Machine-learning estimates, not calculations

surrogate r2SCAN+rVV10 run on Pmn21 Ag3PS4(100) on P42/ncm AuBr(001) finished: W_sep = 0.23 J m-2
surrogate r2SCAN+rVV10 run on tetragonal ZrAl3 (101)/hexagonal Ti (0001) finished: W_sep = 3.77 J m-2